Machine-learning estimates, not calculations

| Compound | Space group | System | Method | Result |
|---|---|---|---|---|
| wurtzite GaN | - | Mo substituting for Ga paired with a H_i interstitial | surrogate HSE06 | binding energy (positive if they attract) (Mo_Ga(+1) + H_i(-1) → Mo_Ga–H_i(0)) 1.46 eV |
| monoclinic HfO2 | P21/c | P on the O site paired with a Fe_i interstitial | surrogate HSE06 | binding energy with the Fermi level at the conduction band's bottom 0.35 eV |
| cubic BN | - | single Ga atom replacing N and the Li interstitial side by side | surrogate HSE06 | energy lowering upon pairing, Ga_N(-2) + Li_i(+1) → Ga_N–Li_i(-1) 2.65 eV |
| alpha-CaF2 | - | one C atom in place of a host Ca atom with O at a site normally held by F as its nearest neighbour | ML-predicted HSE06 | binding energy of the complex formed via C_Ca(-3) + O_F(-1) → C_Ca–O_F(-4) -0.24 eV |
| diamond-cubic Ge | - | O interstitial beside a Li interstitial | estimated HSE06 | reaction energy gain for Li_i(+1) + O_i(0) → Li_i–O_i(+1) 0.38 eV |
| zinc-blende GaP | - | Ca_Ga-V_P pair | estimated HSE06 | binding energy (positive if they attract) (Ca_Ga(-1) + v_P(+3) → Ca_Ga–v_P(+2)) 1.83 eV |
| bixbyite In2O3 | Ia-3 | phosphorus atom occupying an indium site beside hafnium replacing an indium atom | surrogate HSE06 | charge-conserving binding energy for Hf_In(+1) + P_In(0) → Hf_In–P_In(+1) 0.37 eV |
| α-quartz SiO2 | - | Sb atom occupying a Si site beside a Ge_Si substitution | estimated HSE06 | fixed-charge binding energy for Ge_Si(0) + Sb_Si(-1) → Ge_Si–Sb_Si(-1) 0.31 eV |
| litharge-type SnO | - | Hf on Sn's site next to Sr on Sn's site | estimated HSE06 | fixed-charge binding energy for Hf_Sn(0) + Sr_Sn(0) → Hf_Sn–Sr_Sn(0) 0 eV |
| α-Al2O3 | - | Ge_Al-Na_i complex | surrogate HSE06 | energy released by the reaction Ge_Al(-1) + Na_i(-1) → Ge_Al–Na_i(-2) 1.99 eV |
| diamond cubic Si | Fd-3m | Si vacancy paired with a Ni atom at an interstitial site | estimated HSE06 | binding energy of the complex formed via v_Si(-2) + Ni_i(0) → v_Si–Ni_i(-2) 1.5 eV |
| β-Ga2O3 | C2/m | N_O-Na_Ga complex | estimated HSE06 | charge-conserving binding energy for N_O(+3) + Na_Ga(0) → N_O–Na_Ga(+3) 3.72 eV |
| cubic Sc2O3 | Ia-3 | Ba_Sc substitutional defect as a nearest neighbour of Sn occupying one Sc site | surrogate HSE06 | equilibrium binding energy at the conduction band's bottom -0.04 eV |
| wurtzite ZnO | - | In on Zn's site next to interstitial Zn | surrogate HSE06 | binding energy (attraction positive) for In_Zn(+1) + Zn_i(+2) + 2 e⁻ → In_Zn–Zn_i(+1) -0.5 eV |
| wurtzite AlN | P63mc | N vacancy beside Sr in place of one Al atom | ML-HSE06 | energy released by the reaction Sr_Al(0) + v_N(+1) → Sr_Al–v_N(+1) 2.84 eV |
| InGaZnO4 | P2/m | one Be atom in place of a host Ga atom paired with one S atom in place of a host O atom at nearest-neighbour distance, an ordered alloy | surrogate HSE06 | binding energy (positive if they attract) (Be_Ga(-1) + S_O(+2) → Be_Ga–S_O(+1)) 1.67 eV |
| rutile GeO2 | P42/mnm | V_O-Ge_i complex | ML-predicted HSE06 | binding energy of the complex formed via v_O(+2) + Ge_i(+4) → v_O–Ge_i(+6) -2.13 eV |
| HfZrO4 | Pc | nearest-neighbor pair of an extra, interstitial K atom and substitutional W on the Hf sublattice, an ordered alloy | ML-HSE06 | binding energy (positive if they attract) (W_Hf(-4) + K_i(-1) → W_Hf–K_i(-5)) 1.26 eV |
| zinc-blende AlAs | - | substitutional Si on the Al site adjacent to the F interstitial | surrogate HSE06 | binding energy with pair and constituents neutral 2.37 eV |
| In0.5Ga0.5As, with In and Ga in alternate (001) planes (the real alloy is mostly random) | - | P occupying one Ga site in the first coordination shell of one Cl atom in an interstitial position | ML-HSE06 | binding energy when E_F lies at the conduction band's bottom 0.89 eV |
| zinc-blende SiGe | - | Mg at a Ge site next to Sn replacing a Ge atom, an ordered alloy | ML-predicted HSE06 | binding energy (positive if they attract) (Mg_Ge(0) + Sn_Ge(0) → Mg_Ge–Sn_Ge(0)) 0.24 eV |
| tetragonal SrTiO3 | I4/mcm | Ge_Ti-Y_Sr complex | ML-HSE06 | neutral binding energy -0.14 eV |
| rutile TiO2 | - | nearest-neighbour pair of substitutional Al on the Ti site and the Li interstitial | ML-estimated HSE06 | neutral binding energy 3.2 eV |
| rutile SnO2 | - | Si occupying one Sn site in the first coordination shell of S substituting for O | ML-HSE06 | binding energy (attraction positive) for S_O(+2) + Si_Sn(0) → S_O–Si_Sn(+2) 1.09 eV |